Learned estimates of DFT results (not first-principles results)

When the zircon-type ZrSiO₄(100)/tetragonal CuGaS₂(110) interface is calculated with ML-r2SCAN+rVV10 with HSE06 band edges, the valence band offset (film relative to the substrate) is -3.40 eV. We ran ML-r2SCAN+rVV10 on Mg13Be5ZnTe4Se15 (Immm) and found that its electron effective mass m* is 0.35 m0. We ran ML-HSE06 hybrid DFT on a (30-1)-oriented K₉Co₇O₁₆ surface (C2, no. 5) (from the bulk band edges) and found that its ionization potential is 4.85 eV. When a-La₀.₄₃Nb₀.₃₄Hf₀.₂₃O₁.₉₅₅ is calculated with ML-r2SCAN+rVV10 (remark: a learned potential made the glass), the mass density is 6.37 g cm⁻³. When the SrSn₀.₂₅Ti₀.₇₅O₃/LaScO₃ interface, pseudomorphic on BiIn₀.₇₅Lu₀.₂₅O₃(001) is calculated with an ML model of a dielectric-dependent hybrid+SOC (remark: this method failed a lab check), the valence band offset (first layer relative to the second layer) is 0.22 eV. When a (10-11)-oriented NdMo₆S₈ surface (R-3, no. 148) is calculated with ML-RPBE, the RPBE adsorption energy of O is 0.25 eV. When amorphous W45Si33Ta22 oxide is calculated with ML-r2SCAN with HSE06's shift (remark: a learned potential made the glass; this method failed a lab check), the estimated Eg (Tauc) is 4.24 eV. When cubic CaF₂(111)/InSe(0001) [P-6m2] is calculated with ML-r2SCAN+rVV10 (remark: this method failed a lab check), the work of interfacial separation is 0.24 J/m2. We ran ML-r2SCAN meta-GGA on Y2ScPd3 (P-3m1) and found that its estimated E_gap is 0.00 eV. When the β-Al₁.₂₅In₀.₂₅Ga₀.₅O₃/β-(In₀.₁₂₅Ga₀.₈₇₅)₂O₃ interface, pseudomorphic on β-Ga₂O₃(001) is calculated with an ML model of a dielectric-dependent hybrid+SOC (remark: this method failed a lab check), the valence band offset (first layer relative to the second layer) is -0.23 eV. We ran ML-r2SCAN+rVV10 on cubic In₂O₃(100)/rhombohedral Bi₂Se₃(0001) (remark: this method failed a lab check) and found that its work of interfacial separation is 0.73 J/m2. When K₂NaLaP₂ (C2, no. 5) is calculated with ML-r2SCAN+rVV10, the estimated E_gap is 1.53 eV.